Predictions of a model fitted to DFT (not simulated directly):

When the strontium calcium lutetium oxide SrCaLu2O5 (Cmc21, No. 36) is calculated with ML-r2SCAN meta-GGA, the heat of formation is -3.48 eV atom⁻¹.
We ran ML-r2SCAN meta-GGA on the Al-Ti-Ir-Rh compound AlTiIr2Rh4 (I4/mmm, No. 139) and found that its heat of formation is -0.60 eV atom⁻¹.
When MgPoSe3 (R32, No. 155) is calculated with ML-r2SCAN meta-GGA, the heat of formation is -0.65 eV atom⁻¹.
We ran ML-r2SCAN meta-GGA on Ru3V8In (P3m1) and found that its heat of formation is -0.18 eV atom⁻¹.
We ran ML-r2SCAN meta-GGA on the Sc-Fe-Pd compound Sc5Fe2Pd3 (P-3m1, No. 164) and found that its heat of formation is -0.48 eV atom⁻¹.
We ran ML-r2SCANh on Cu15PbSi16As16Bi16 (C2, No. 5) and found that its heat of formation is 0.00 eV atom⁻¹.
When the copper silver phosphide CuAg2P (Cmmm, No. 65) is calculated with ML-r2SCAN+rVV10, the heat of formation is 0.05 eV atom⁻¹.
When Ra5Sr2O5(O2)2 (Pm) is calculated with ML-r2SCAN meta-GGA, the heat of formation is -2.43 eV atom⁻¹.
When CrPS3 (Pnma, No. 62) is calculated with ML-r2SCAN+rVV10, the heat of formation is -0.58 eV atom⁻¹.
When the hafnium niobium nitride Hf3NbN5 (P-1, No. 2) is calculated with ML-r2SCAN meta-GGA, the heat of formation is -1.71 eV atom⁻¹.
We ran ML-HSE06+D3 on CaFe4(TeO3)4Cl2 (C2/c) and found that its heat of formation is -1.45 eV atom⁻¹.
When C15H11NO3S (P-1, No. 2) is calculated with ML-HSE06 hybrid DFT, the heat of formation is -0.12 eV atom⁻¹.